Calculated results with some random noise added

We ran approximate r2SCAN on substitutional In on the Zr sublattice diffusing with a Zr vacancy carrying total charge -5 in monoclinic ZrO2 (remark: The guest and the vacancy have formal charges of one sign, so they may repel, and be kept together only by the definition) and found that its activation energy for migration (along [0 0 1]) is 2.13 eV.

We ran approximate r2SCAN on mobile interstitial Cl [-1] in SiC (3C) (remark: At the lowest form or the saddle a carrier is only weakly bound, and spreads over much of the supercell) and found that its kinetic barrier to long-range diffusion (in all three dimensions) is 1.48 eV.